Crystal & Method & Remark & E [GPa] \\
\hline
amorphous B56Al40Hf4 oxide & ML-r²SCAN+rVV10 & a learned potential made the glass & 76 \\
amorphous 74TiO$_2$–26HfO$_2$ (mol%) & ML-r²SCAN+rVV10 & a learned potential made the glass & 131 \\
a-Si$_{13}$Ge$_{18}$Te$_{69}$ & ML-r²SCAN+rVV10 & a learned potential made the glass & 19.3 \\
amorphous Si31As17Mg6Te46 & ML-r²SCAN+rVV10 & a learned potential made the glass & 24.3 \\
a-Sn$_{57}$S$_{15}$Te$_{28}$ & ML-r²SCAN+rVV10 & a learned potential made the glass & 29.6 \\
amorphous 61HfO$_2$–25ZrO$_2$–14SiO$_2$ (mol%) & ML-r²SCAN+rVV10 & a learned potential made the glass & 134 \\
amorphous 44.9Al$_2$O$_3$–55.1ZnO (mol%) & ML-r²SCAN+rVV10 & a learned potential made the glass & 123 \\
a-Ge$_{52}$Si$_6$S$_{42}$ & ML-r²SCAN+rVV10 & a learned potential made the glass & 43.3 \\